Wherever a method is named below, the value is a machine-learned estimate of what it would give, not a calculation or measurement. Some random noise has been added.

Applied to interstitial Zr at the interface that Si(110) forms with NbGe2 (remark: an idealized interface), ML-estimated r2SCAN gives the bulk-to-interface transfer energy (dopant energy at the best interface site minus that in the semiconductor) as -2.5 eV.
Evaluating the association energy (energy released on pairing, with all species neutral) for one Ge atom in place of a host Si atom directly beside an extra Ag atom between lattice sites in silicon with ML-estimated HSE06 gives -0.18 eV.
We consider one C atom in place of a host Si atom at the interface of TiPdGe on Si(001) (remark: an idealized interface), for which the ML-estimated r2SCAN energy of segregation (dopant at the optimal interface site minus dopant in the semiconductor) is about -1.10 eV.
Result for monoclinic ZrO2 containing a single vanadium interstitial and Li at a site normally held by Zr as nearest neighbours, ML-estimated HSE06 level, defect binding energy (pair and separate parts all uncharged, positive means bound): 7.44 eV.
